(110) Al<sub>2</sub>GeO<sub>5</sub> surface (#58), from the bulk band edges by ML-HSE06 => ionization potential (IP) 10.43 eV
PtTe/1L α-In<sub>2</sub>Se<sub>3</sub> (octahedral In down) junction by ML-r2SCAN+rVV10 with HSE06 band edges (remark: this method failed a lab check) => n-type Schottky barrier -0.22 eV
Cmcm CaTi2O4(001) on I41/a ZrGeO4(112) by ML-r2SCAN+rVV10 with HSE06 band edges (remark: this method failed a lab check) => n-type Schottky barrier 1.41 eV
silver indium selenide (#122), Mg<sub>In</sub> defect by ML-r2SCAN+rVV10 with HSE06 band edges (remark: further charges may be stable) => trap level E<sub>t</sub> − E<sub>v</sub> (-/0) 0.03 eV
Zr<sub>3</sub>C<sub>3</sub>N (#227) by ML-r²SCAN => estimated band gap 0.00 eV
Rh(001) on ZnO(11−20) (wurtzite structure) by ML-r2SCAN+rVV10 with HSE06 band edges => n-type Schottky barrier 0.36 eV
Mg<sub>2</sub>Ga<sub>2</sub>Te<sub>4</sub>O (#2) by ML-r2SCAN and r2SCAN+rVV10 => high-frequency relative permittivity 7.13
(11-20) Ba<sub>4</sub>HgSe<sub>5</sub> surface (#160) by ML-r2SCAN+rVV10 => ionization potential (IP) 4.38 eV